Estimated by a model fitted to DFT

According to ML-estimated r2SCAN+rVV10, bismuth oxysulfide (021) deposited on lead selenide (111) has a separation work of 0.4 J m⁻². At the ML-estimated r2SCAN+rVV10 level, Pt3Ge(211) deposited on niobium gallium carbide (0001) shows a separation work of 5.1 J m⁻². According to ML-estimated r2SCAN+rVV10, zirconium trialuminide (001) deposited on cobalt(II) fluoride (110) (remark: this method failed a lab check: work of separation) has a separation work of 1.4 J m⁻². At the ML-estimated r2SCAN+rVV10 level, Co2FeGa(100) deposited on germanium(100) (remark: this method failed a lab check: work of separation) shows a separation work of 3.6 J m⁻². At the ML-estimated r2SCAN+rVV10 level, zirconium monosilicide (111) deposited on Ta3B2(110) shows a separation work of 4.1 J m⁻². According to ML-estimated r2SCAN+rVV10, Ba3As2O8(0001) deposited on ScAl3N4(010) [wurtzite (11-20)] has a separation work of 1 J m⁻². According to ML-estimated r2SCAN+rVV10, I4/mmm SrO2(001) on Imma Zn2SnO4(010) [spinel (110)] has a separation work of 0.9 J m⁻². At the ML-estimated r2SCAN+rVV10 level, titanium ditelluride (0001) deposited on PtAl(111) shows a separation work of 1.1 J m⁻². According to ML-estimated r2SCAN+rVV10, I4122 CdAs2(100) on Cmcm BaZnOS(011) has a separation work of 0.7 J m⁻². According to ML-estimated r2SCAN+rVV10, Imm2 Cu2GeTe3(121) on R-3m Ba3P2O8(0001) (remark: this method failed a lab check: work of separation) has a separation work of 0.3 J m⁻². According to ML-estimated r2SCAN+rVV10, Ti2InN(0001) deposited on dimolybdenum carbide (101) has a separation work of 4.9 J m⁻². At the ML-estimated r2SCAN+rVV10 level, Fm-3m ThGe(100) on Fd-3m C(111) (remark: this method failed a lab check: work of separation) shows a separation work of 3.9 J m⁻². At the ML-estimated r2SCAN+rVV10 level, titanium digermanide (111) deposited on iron rhodium (110) shows a separation work of 2.8 J m⁻². At the ML-estimated r2SCAN+rVV10 level, zirconium silicon selenide (001) deposited on calcium titanate (010) (remark: this method failed a lab check: work of separation) shows a separation work of 0.5 J m⁻². At the ML-estimated r2SCAN+rVV10 level, LaRh2(111) deposited on hexagonal cobalt(10-11) shows a separation work of 3.1 J m⁻². At the ML-estimated r2SCAN+rVV10 level, titanium silicon carbide (0001) deposited on hexagonal molybdenum disulfide (0001) (remark: this method failed a lab check: work of separation) shows a separation work of 3 J m⁻². According to ML-estimated r2SCAN+rVV10, zirconium ditelluride (0001) deposited on scandium diboride (0001) has a separation work of 1.7 J m⁻². According to ML-estimated r2SCAN+rVV10, Pt5Se4(001) deposited on K2Pt(111) (remark: this method failed a lab check: work of separation) has a separation work of 0.7 J m⁻². At the ML-estimated r2SCAN+rVV10 level, R-3m Sb(0001) on Pm-3m TbHg(111) shows a separation work of 2 J m⁻². At the ML-estimated r2SCAN+rVV10 level, bismuth ruthenate (111) deposited on FeAl6(001) shows a separation work of 3.7 J m⁻². According to ML-estimated r2SCAN+rVV10, tantalum dioxide (100) deposited on diyttrium carbide (0001) has a separation work of 2.4 J m⁻². According to ML-estimated r2SCAN+rVV10, P6/mmm TaB2(0001) on Im-3m V(110) has a separation work of 6.3 J m⁻². According to ML-estimated r2SCAN+rVV10, Fm-3m Ni(111) on I4/mmm VNi3(101) has a separation work of 5 J m⁻². According to ML-estimated r2SCAN+rVV10, CuRhO2(01-12) deposited on thallium(III) fluoride (010) has a separation work of 1.5 J m⁻².